ML-r²SCAN predicts that the Cu–Mg antisite pair in Cu5In2Al3Mg10S20 (Amm2) (charge: 0) has a swap energy ΔE_swap for two nearby atoms of 0.0 eV.